Surrogate-model predictions

crystal  theory  remark  result
PaAs2 (001) [P4/nmm] deposited on SrN2O6 (100) [Pa-3]  ML-estimated r²SCAN+rVV10  this method failed a lab check: work of separation  ideal work of separation (W_sep) 0.6 J/m^2
Pnma Nb2C(201) on Fd-3m Si(110)  ML-estimated r²SCAN+rVV10  this method failed a lab check: work of separation  ideal work of separation (W_sep) 3.6 J/m^2
Ge (110) [Fd-3m] deposited on Na2S (110) [Fm-3m]  ML-estimated r²SCAN+rVV10  -  ideal work of separation (W_sep) 0.8 J/m^2
TiRe (100) [Pm-3m] deposited on In2Si2O7 (010) [C2/m]  ML-estimated r²SCAN+rVV10  this method failed a lab check: work of separation  ideal work of separation (W_sep) 3.1 J/m^2
YSi2 (10-10) [P6/mmm] deposited on Pt2Si3 (10-10) [P63/mmc]  ML-estimated r²SCAN+rVV10  -  ideal work of separation (W_sep) 2 J/m^2
Rh (111) [Fm-3m] deposited on Ta2C (0001) [P-3m1]  ML-estimated r²SCAN+rVV10  -  ideal work of separation (W_sep) 6.3 J/m^2
SbI3 (0001) [R-3] deposited on BaSnF6 (11-20) [R-3]  ML-estimated r²SCAN+rVV10  -  ideal work of separation (W_sep) 0.2 J/m^2
Fm-3m Pb(100) on Fm-3m LiCl(100)  ML-estimated r²SCAN+rVV10  this method failed a lab check: work of separation  ideal work of separation (W_sep) 0.3 J/m^2
YMg (100) [Pm-3m] deposited on Cu3VSe4 (100) [P-43m]  ML-estimated r²SCAN+rVV10  this method failed a lab check: work of separation  ideal work of separation (W_sep) 2.3 J/m^2
V (111) [Im-3m] deposited on Ti2InN (0001) [P63/mmc]  ML-estimated r²SCAN+rVV10  -  ideal work of separation (W_sep) 4.3 J/m^2
Fm-3m Al(110) on P6/mmm ZrB2(11-20)  ML-estimated r²SCAN+rVV10  -  ideal work of separation (W_sep) 3.1 J/m^2
Pd (111) [Fm-3m] deposited on CaCd2P2 (0001) [P-3m1]  ML-estimated r²SCAN+rVV10  this method failed a lab check: work of separation  ideal work of separation (W_sep) 2.2 J/m^2
InSb (110) [F-43m] deposited on CuScS2 (11-20) [P3m1]  ML-estimated r²SCAN+rVV10  -  ideal work of separation (W_sep) 0.6 J/m^2
BaAg2 (121) [Imma] deposited on Pd (111) [Fm-3m]  ML-estimated r²SCAN+rVV10  -  ideal work of separation (W_sep) 2.7 J/m^2
Ac (100) [Fm-3m] deposited on Al (100) [Fm-3m]  ML-estimated r²SCAN+rVV10  -  ideal work of separation (W_sep) 2.1 J/m^2
Mo2B (001) [I4/mcm] deposited on Rh (100) [Fm-3m]  ML-estimated r²SCAN+rVV10  -  ideal work of separation (W_sep) 6.3 J/m^2
NiB (010) [Cmcm] deposited on AcH2 (111) [Fm-3m]  ML-estimated r²SCAN+rVV10  -  ideal work of separation (W_sep) 2 J/m^2
SrHfO3 (010) [Pnma] deposited on NdOCl (001) [P4/nmm]  ML-estimated r²SCAN+rVV10  -  ideal work of separation (W_sep) 0.7 J/m^2
Fm-3m NdSb(100) on Pm-3m TbMg(110)  ML-estimated r²SCAN+rVV10  -  ideal work of separation (W_sep) 1.1 J/m^2
Ni2Si (100) [Pnma] deposited on HfO2 (100) [Pca21]  ML-estimated r²SCAN+rVV10  this method failed a lab check: work of separation  ideal work of separation (W_sep) 1.7 J/m^2
Ta2Si (101) with a Pd (001) overlayer  ML-estimated r²SCAN+rVV10  this method has passed no lab check, and failed one on pairs that react  separation work 4.6 J/m^2
Nb2Se3 (10-1) [P21/m] deposited on TiPtGe (110) [F-43m]  ML-estimated r²SCAN+rVV10  this method failed a lab check: work of separation  ideal work of separation (W_sep) 1.3 J/m^2
P6/mmm FeSn(20-21) on Pm-3m ScRh3(110)  ML-estimated r²SCAN+rVV10  -  ideal work of separation (W_sep) 3.2 J/m^2
Cmcm BaPd(010) on Pnma PbCl2(100)  ML-estimated r²SCAN+rVV10  this method failed a lab check: work of separation  ideal work of separation (W_sep) 0.8 J/m^2